Estimated by a model fitted to DFT

corundum-type In$_2$O$_3$ (11$\bar{2}$0)–Ni (001) interface by estimated r2SCAN+rVV10 (remark: this method failed a lab check: a work of adhesion's change between two substrates) -> W$_{sep}$ 2.1 J m⁻²